cubic Ni4SrSe (space group F-43m, No. 216) was studied in ML-r2SCAN, where its imaginary part of the dielectric constant due to interband transitions at 3 eV equals 10.